Estimates, from a fitted model

Columns: ML-estimated highest Γ-point phonon frequency [cm⁻¹]; ML-estimated volume per atom [Å³]; ML-estimated thermal conductivity k [W/mK]
Mg(GaTe2)2 | 260, 31.2, 2.1
Mn3Si2I6 | 450, 32.7, 0.9
Hf2B6Re | 870, 9.39, 36
magnesium zirconium nitride Mg11Zr2N10 | 690, 11.98, 4.6
CaSi2(GaO4)2 | 1000, 13.21, 2.8
K2La2Ge3O10 | 860, 15.03, 2.1
potassium mercury chloride KHgCl3 | 280, 28.2, 0.51
cobalt barium oxide Co0.6Ba0.4O | 580, 14.86, 2.6